1. MgCdTe2 (P3m1), Al on Te's site: ML-r²SCAN+rVV10 with HSE06 band edges (remark: further charges may be stable) (0/-) thermodynamic transition level above the valence band edge 1.32 eV
2. Bi$_6$ZnO$_{15}$P$_2$ (C2, No. 5), $\mathrm{F_{O}}$ center: ML-HSE06 (remark: further charges may be stable) (0/-) thermodynamic transition level above the valence band edge 3.76 eV
3. Nb$_3$TaSr$_2$Ba$_6$N$_{12}$ (Imma, No. 74), $\mathrm{Ta_{Sr}}$ center: ML-HSE06 (remark: further charges may be stable) (0/-) thermodynamic transition level above the valence band edge 2.70 eV
4. NbLiO$_2$ (R3m, No. 160), $\mathrm{H_{i}}$ center: ML-DD-RSH-CAM (remark: further charges may be stable) (0/-) thermodynamic transition level above the valence band edge 2.14 eV
5. α-GaGeTe, $\mathrm{O_{Te}}$ center: ML-r²SCAN+rVV10 with HSE06 band edges (remark: further charges may be stable) (0/-) thermodynamic transition level above the valence band edge 0.71 eV
6. orthorhombic SnMgN$_2$, $\mathrm{Al_{Sn}}$ center: ML-HSE06 (remark: further charges may be stable) (0/-) thermodynamic transition level above the valence band edge 0.52 eV
7. In$_2$AgPS$_2$ (I$\bar{4}$m2, No. 119), $\mathrm{v_{Ag}}$ center: ML-DD-RSH-CAM (remark: further charges may be stable) (0/-) thermodynamic transition level above the valence band edge 0.09 eV
8. Cu$_4$K$_2$O$_3$ (C2/m, No. 12), $\mathrm{N_{O}}$ center: ML-HSE06 (remark: further charges may be stable) (0/-) thermodynamic transition level above the valence band edge 1.20 eV
9. WSe$_2$ (P6$_3$/mmc, No. 194), $\mathrm{Cl_{Se}}$ center: ML-r²SCAN+rVV10 with HSE06 band edges (remark: further charges may be stable) (0/-) thermodynamic transition level above the valence band edge 1.51 eV
10. Au$_2$MnO$_4$ (I4$_1$/a, No. 88), $\mathrm{Cu_{Mn}}$ center: ML-r²SCAN with HSE06 band edges (remark: further charges may be stable) (0/-) thermodynamic transition level above the valence band edge 1.51 eV
11. SnZnAg$_2$Se$_3$Te (Cm, No. 8), $\mathrm{v_{Ag}}$ center: ML-r²SCAN+rVV10 with HSE06 band edges (remark: further charges may be stable) (0/-) thermodynamic transition level above the valence band edge 0.06 eV
12. CoPbGe$_2$O$_6$ (C2/c, No. 15), $\mathrm{Al_{Ge}}$ center: ML-HSE06 (remark: further charges may be stable) (0/-) thermodynamic transition level above the valence band edge 0.75 eV
13. In4V2O11 (P-1), V vacancy: ML-HSE06 (remark: further charges may be stable) (0/-) thermodynamic transition level above the valence band edge 2.10 eV
14. Ba$_2$SiO$_4$ (I4/mmm, No. 139), $\mathrm{N_{O}}$ center: ML-r²SCAN with HSE06 band edges (remark: further charges may be stable) (0/-) thermodynamic transition level above the valence band edge 2.09 eV
15. PbS (Fm-3m), N on S's site: ML-r²SCAN+rVV10 with HSE06 band edges (remark: further charges may be stable) (0/-) thermodynamic transition level above the valence band edge 0.00 eV
16. MgCaTl$_2$Cl$_6$ (C2/m, No. 12), $\mathrm{v_{Ca}}$ center: ML-DD-RSH-CAM (remark: further charges may be stable) (0/-) thermodynamic transition level above the valence band edge 1.72 eV
17. Nb$_3$TlO$_8$ (P2$_1$/m, No. 11), $\mathrm{N_{O}}$ center: ML-r²SCAN with HSE06 band edges (remark: further charges may be stable) (0/-) thermodynamic transition level above the valence band edge 0.89 eV
18. Al$_2$CaBa$_2$As$_4$ (C2/m, No. 12), $\mathrm{v_{Al}}$ center: ML-HSE06 (remark: further charges may be stable) (0/-) thermodynamic transition level above the valence band edge 0.09 eV
19. GaAl3P4 (P-43m), Ga vacancy: ML-HSE06 (remark: further charges may be stable) (0/-) thermodynamic transition level above the valence band edge 0.97 eV
20. Ba$_3$MgO$_4$ (Pmn2$_1$, No. 31), $\mathrm{Li_{Mg}}$ center: ML-r²SCAN with HSE06 band edges (remark: further charges may be stable) (0/-) thermodynamic transition level above the valence band edge 0.95 eV
21. AlLiRb$_2$H$_6$ (R$\bar{3}$m, No. 166), $\mathrm{Dy_{Li}}$ center: ML-DD-RSH-CAM (remark: further charges may be stable; 4f levels left out) (0/-) thermodynamic transition level above the valence band edge 4.94 eV
22. TiO2 (Pbcn), Fe on Ti's site: ML-HSE06 (remark: further charges may be stable) (0/-) thermodynamic transition level above the valence band edge 1.06 eV
23. AgCd2InS4 (I-42m), Cd vacancy: ML-r²SCAN with HSE06 band edges (remark: further charges may be stable) (0/-) thermodynamic transition level above the valence band edge 0.64 eV
24. PtMgLa$_2$O$_6$ (P2$_1$/c, No. 14), $\mathrm{Pt_{La}}$ center: ML-HSE06 (remark: further charges may be stable) (0/-) thermodynamic transition level above the valence band edge 1.37 eV
25. Mg$_3$CaP$_6$N$_{12}$O (I$\bar{4}$3m, No. 217), $\mathrm{Si_{N}}$ center: ML-r²SCAN with HSE06 band edges (remark: further charges may be stable) (0/-) thermodynamic transition level above the valence band edge 3.60 eV
26. CsOH·3H2O (P21/c), Ca on Cs's site: ML-DD-RSH-CAM (remark: further charges may be stable) (0/-) thermodynamic transition level above the valence band edge 8.90 eV
27. wurtz-stannite SnCdCu$_2$S$_4$, $\mathrm{Cu_{Cd}}$ center: ML-r²SCAN with HSE06 band edges (remark: further charges may be stable) (0/-) thermodynamic transition level above the valence band edge 0.08 eV
28. ZnTl$_2$Te$_2$ (C2/c, No. 15), $\mathrm{N_{Te}}$ center: ML-HSE06 (remark: further charges may be stable) (0/-) thermodynamic transition level above the valence band edge 0.02 eV
29. MgGeSe$_2$ (I$\bar{4}$2d, No. 122), $\mathrm{Se_{Ge}}$ center: ML-HSE06 (remark: further charges may be stable) (0/-) thermodynamic transition level above the valence band edge 0.82 eV
30. Li4GeO4 (Cmcm), N on O's site: ML-HSE06 (remark: further charges may be stable) (0/-) thermodynamic transition level above the valence band edge 3.09 eV
31. Cu3VSe4 (P-43m), Mg on Cu's site: ML-r²SCAN with HSE06 band edges (remark: further charges may be stable) (0/-) thermodynamic transition level above the valence band edge 1.14 eV
32. C18H6F6P2O4 (P21/c), S on F's site: ML-r²SCAN+rVV10 with HSE06 band edges (remark: further charges may be stable) (0/-) thermodynamic transition level above the valence band edge 1.87 eV